ML-r2SCAN+rVV10 with HSE06 band edges gives a tetragonal CuAl2(110) contact on tetragonal PdSe(100) (remark: this method failed a lab check) an n-SBH of 0.1 eV. ML-r2SCAN+rVV10 with HSE06 band edges gives the hexagonal InN(10-10)/rhombohedral RbLaSe2(10-14) heterojunction a VBM of InN relative to RbLaSe2 of 0.1 eV. ML-r2SCAN+rVV10 predicts that the rhombohedral RbYS2(0001)/rhombohedral Ga2O3(0001) interface (remark: this method failed a lab check) has an ideal work of separation (W_sep) of 0.5 J m⁻². ML-DFT-r2SCAN gives the (01-12) face of rhombohedral CsCdH3 [R-3m] (from the bulk band edges) an ionization potential (IP) of 4.3 eV.